README: all listed values are machine-learned estimates of what the stated method would give and should not be cited as calculations or measurements. Some random noise has been added.

Next is the Rh(001)-on-O-ended PdCoO₂(0001) (delafossite type) interface carrying Cl at 8.5 atoms per nm² (remark: this method has passed no lab check, and failed one on pairs that react), where estimated r2SCAN+rVV10 puts the work of separation after relaxation at 0.50 J m⁻².
Question: For Rh(111) in contact with LiNbO₃(112̄0) (lithium niobate type) across an interface containing 0.32 ML of B (remark: not checked against measurements), what is the relaxed adhesion energy (work per area to split the interface, minimized over which surface keeps the impurity) in estimated r²SCAN? Answer: about 1.39 J m⁻².
Estimated r²SCAN predicts the work of separation (relaxed, with the impurity staying on whichever surface gives the lower energy) for TiN(001)/B-ended MgB₂(0001) (aluminium diboride type) with 2.0e14 N atoms per square centimetre between film and substrate (remark: not checked against measurements) to be 1.13 J m⁻².
Our estimated r²SCAN estimate of the relaxed adhesion energy (work per area to split the interface, minimized over which surface keeps the impurity) for the interface between W(110) and NaF(001) (rock salt type) containing Cl impurities at 3.6e14 cm⁻² (remark: not checked against measurements) is 0.11 J m⁻².
If you need the relaxed adhesion energy (work per area to split the interface, minimized over which surface keeps the impurity) for N-ended Ta₂N(1̄21̄1) (ε-Fe2N type) covered first with 3.9 atoms/nm² of F and then with Ni(111) (remark: this method has passed no lab check, and failed one on pairs that react), estimated r2SCAN+rVV10 gives 1.7 J m⁻².
With the estimated r²SCAN functional, the interfacial work of separation (both surfaces relaxed, impurity retained by the one that binds it more strongly) for the Rh(001)/AlF₃(101̄0) (rhombohedral trifluoride type) stack with P at 2.5 atoms per nm² between the layers (remark: not checked against measurements) works out to about 0.2 J m⁻².
Estimated r²SCAN | the Pt(001)/O-ended PdCoO₂(0001) (delafossite type) stack with an amount of H equivalent to 2/3 ML between the layers (remark: not checked against measurements) | relaxed separation energy per unit area | 0.3 J m⁻²
The estimated r2SCAN+rVV10 number for the relaxed work of adhesion of V(110)/LiTaO₃(101̄0) (lithium niobate type) with a sheet density of 9.2e14 Mn atoms per cm² between film and substrate (remark: this method failed a lab check: a work of adhesion's change between two substrates) is 1.9 J m⁻².
The estimated r²SCAN result for the work of separation of HfSiO₄(100) (zircon type) coated with Au(001), with O impurities at 6.4e14 cm⁻² at the boundary (remark: not checked against measurements) is 0.94 J m⁻².
The estimated r2SCAN+rVV10 functional places the separation energy per unit area (after relaxation, impurity kept on the side that minimizes the energy) for the La(001)/Nb₂C(011̄1) (anti-CdI2 type) interface after the addition of H at an areal density of 7.5 nm^-2 (remark: this method has passed no lab check, and failed one on pairs that react) at 2.12 J m⁻².
Checked the estimated r²SCAN relaxed work of separation (cost per unit area of detaching the film, with the impurity on the more favourable face) for the Sb(0001)/KCl(001) (rock salt type) boundary decorated with S at a coverage of 0.83 ML (remark: not checked against measurements) and got 0.2 J m⁻².
Using estimated r²SCAN, we find that the film-substrate work of separation (including relaxation, with the impurity remaining on the surface where it is more stable) for PtCoO₂(011̄2) (delafossite type) covered first with 2/3 ML of Mn and then with Au(001) (remark: not checked against measurements) is about 2.6 J m⁻².
Going by estimated r2SCAN+rVV10, the relaxed adhesion energy (work per area to split the interface, minimized over which surface keeps the impurity) for an interface holding 3.5e14 Cl atoms per square centimetre between Mo(110) and TaN-ended Ta₂N(101̄1) (ε-Fe2N type) (remark: this method has passed no lab check, and failed one on pairs that react) should be about 1.5 J m⁻².
For the separation energy per unit area (after relaxation, impurity kept on the side that minimizes the energy) of the Ni(111)/KTaO₃(110) (cubic perovskite type) junction incorporating 7.8 atoms/nm² of Cl (remark: this method failed a lab check: a work of adhesion's change between two substrates), estimated r2SCAN+rVV10 yields about 0.38 J m⁻².
For B-ended ScB₂(112̄1) (aluminium diboride type) covered first with N at 11.9 atoms per nm² and then with Cd(0001) (remark: this method has passed no lab check, and failed one on pairs that react), estimated r2SCAN+rVV10 gives the work of separation (relaxed separated slabs minus the joined interface, per unit area, with the impurity on its preferred side) as 0.66 J m⁻².
For the Ni(111)/Hf-ended SrHfO₃(101) (orthorhombic perovskite type) boundary decorated with 7.5 atoms/nm² of S (remark: this method failed a lab check: a work of adhesion's change between two substrates), we find the estimated r2SCAN+rVV10 relaxed separation work (lower of the values for leaving the impurity on the film or on the substrate) to be about 0.80 J m⁻².
The estimated r²SCAN functional places the relaxed work of separation (impurity left on the energetically preferred surface) for Cr(110) on Y₂O₃(110) (bixbyite type) with N at 1/2 monolayer coverage between them (remark: not checked against measurements) at 1.1 J m⁻².
Estimated r²SCAN predicts the relaxed adhesion energy (work per area to split the interface, minimized over which surface keeps the impurity) for Re(0001) bonded to Pb-ended PbTiO₃(100) (tetragonal perovskite type) with Cr at 11.5 atoms per nm² in between (remark: not checked against measurements) to be 2.35 J m⁻².
